1. KLaGeS4 (space group No. 4), (001) face, from the bulk band edges: ML-DFT-HSE06 ionization energy 4.94 eV
2. C6H8CdCl2N4 (space group No. 15), (001) face, from the bulk band edges: ML-r2SCAN+rVV10 ionization energy 6.77 eV
3. BaSn2O3 (space group No. 54), (010) face, from the bulk band edges: ML-r2SCAN+rVV10 ionization energy 4.85 eV
4. FeOsO4 (space group No. 109), (107) face, from the bulk band edges: ML-DFT-HSE06 ionization energy 6.86 eV
5. Sr2NiWO6 (strontium nickel tungstate) (space group No. 225), (110) face, from the bulk band edges: ML-r2SCAN+U ionization energy 6.56 eV
6. ZnNiPtO4 (space group No. 198), (221) face, from the bulk band edges: ML-DFT-HSE06 ionization energy 6.78 eV
7. LaCoO3 (lanthanum cobaltite) (space group No. 62), (100) face, from the bulk band edges: ML-r2SCAN+U ionization energy 6.02 eV
8. CaY2NiO5 (space group No. 71), (010) face, from the bulk band edges: ML-DFT-HSE06 ionization energy 6.26 eV
9. GaSbO4 (gallium antimonate) (space group No. 88), (110) face, from the bulk band edges: ML-DFT-HSE06 ionization energy 9.22 eV
10. Sr4P2O (space group No. 11), (20-1) face, from the bulk band edges: ML-DFT-HSE06 ionization energy 2.81 eV
11. PbSnP2S6 (space group No. 4), (001) face, from the bulk band edges: ML-DFT-HSE06 ionization energy 6.22 eV
12. Rb2AsO(P2O7) (space group No. 19), (001) face, from the bulk band edges: ML-r2SCAN+U ionization energy 6.60 eV